Estimated by a model fitted to DFT

ML-predicted HSE06 hybrid DFT run on zinc-blende SiGe in F-43m, Sb on Si's site next to interstitial F, an ordered alloy finished: Eb (EF = Ev + Eg/2, > 0 is attractive) = 0.41 eV
ML-predicted HSE06 hybrid DFT run on B4 ZnO, complex of Li on the Zn site and Te on the O site finished: Eb (Li_Zn^{×} + Te_O^{••} + 2 h⁺ -> (Li_Zn-Te_O)^{••••}, > 0 is attractive) = 3.29 eV
ML-predicted HSE06 hybrid DFT run on cubic GaSb, complex of Mg on the Ga site and N on the Sb site finished: Eb (EF = Ev + Eg/2, > 0 is attractive) = 0.83 eV
estimated HSE06 hybrid DFT run on sinoite (Si2N2O), complex of Nb on the Si site and S on the N site finished: Eb (Nb_Si′ + S_N^{•} -> (Nb_Si-S_N)^{×}, > 0 is attractive) = 1.62 eV